Surrogate-model predictions

monoclinic HfO2 (P21/c), vacancy of Hf next to interstitial Cu; ML-estimated HSE06 hybrid DFT; binding energy of the complex (isolated defects minus complex) for (V$_{\mathrm{Hf}}$-Cu$_{\mathrm{i}}$)′ formed from V$_{\mathrm{Hf}}$′′′ + Cu$_{\mathrm{i}}^{••}$ 4.41 eV
4H-silicon carbide (P6$_{3}$mc), substitutional Fe impurity at the Si site neighboring a vacancy on the C sublattice; estimated HSE06 hybrid DFT; binding energy of the complex (isolated defects minus complex) for (Fe$_{\mathrm{Si}}$-V$_{\mathrm{C}}$)$^{•}$ formed from Fe$_{\mathrm{Si}}$′ + V$_{\mathrm{C}}^{••}$ 2.38 eV
monoclinic zirconium oxide (P2$_{1}$/c), substitutional Ge impurity at the Zr site neighboring a substitutional Na impurity at the Zr site; ML-HSE06 hybrid DFT; binding energy of the complex (isolated defects minus complex) for (Ge$_{\mathrm{Zr}}$-Na$_{\mathrm{Zr}}$)′′′′′ formed from Ge$_{\mathrm{Zr}}$′′ + Na$_{\mathrm{Zr}}$′′′ -0.71 eV